Zn15Hf16OsO48 (R3), Cl on O's site; ML-HSE (remark: further charges may be stable); ε(+/0) − E$_v$ 2.6 eV